# Learned estimates of DFT results for real and hypothetical materials

We ran ML-BEEF-vdW, on RPBE's structures on a (110)-oriented surface of ordered TiGe0.25Si1.75 (I2_12_12_1) and found that its ΔE_ads of H* (DFT, BEEF-vdW) is -0.22 eV.
We ran ML-DD-r²SCANH with spin-orbit coupling on BaCu2SiSeS3 (P1) and found that its estimated energy band gap is 2.86 eV.
When cubic SrTiO3(110) grown on orthorhombic AlGaN2(100) [wurtzite (11-20)], lattice match 2 is calculated with ML-r²SCAN+rVV10 with HSE06 band edges, the valence band lineup (SrTiO3 measured from AlGaN2) is -1.41 eV.
When amorphous Ge-Ti-Ta-O-N (cation ratio Ge:Ti:Ta = 57:31:12, N/(N+O) = 0.3) is calculated with an ML model of a learned potential, the dens. is 4.59 g/cm³.
We ran ML-r²SCAN+U on Cs2VO(N2O7) (Pnma) and found that its estimated energy band gap is 2.17 eV.
When BaZnCl2F2 (C222_1) is calculated with ML-r²SCAN0, the estimated energy band gap is 7.39 eV.
We ran ML-r²SCAN+rVV10 on amorphous B49Si47Y4 oxide (remark: a learned potential made the glass) and found that its dens. is 2.17 g/cm³.
When YBi3Ti3Se12 (Pc) is calculated with ML-HSE, the estimated energy band gap is 1.14 eV.
When tetragonal GeO2(110) grown on tetragonal CuInS2(110) is calculated with ML-r²SCAN+rVV10 with HSE06 band edges, the valence band lineup (GeO2 measured from CuInS2) is -2.74 eV.
We ran ML-r²SCAN on amorphous SiYScAlOx (Si:Y:Sc:Al = 40:36:15:9) (remark: a learned potential made the glass) and found that its formation energy E_f is -3.38 eV atom⁻¹.
We ran ML-PBE0 on Na2SrZn3P6O20 (P4/nbm) and found that its static dielectric constant ε0 is 7.5.
We ran ML-r²SCAN on Sr2Ir3AgSb4 (P-4m2) and found that its incompressibility is 102 GPa.
When Sn_In in ordered In0.5Al0.5N (I-42d) is calculated with ML-HSE (remark: further charges may be stable), the (+/0) level relative to the valence band maximum is 2.56 eV.
We ran ML-r²SCAN+rVV10 with HSE06 band edges on P6/mmm TaB2(10-11) on R-3c Cr2O3(0001) (remark: this method failed a lab check) and found that its Schottky barrier to the conduction band is 1.82 eV.
We ran ML-r²SCAN0 on Na2Zr3O6(O2) (P2_1/m) and found that its static dielectric constant ε0 is 11.8.
When Pnma BaCu2S2(101) on P63mc AlN(0001)A is calculated with ML-r²SCAN+rVV10 with HSE06 band edges, the valence band lineup (BaCu2S2 measured from AlN) is 1.99 eV.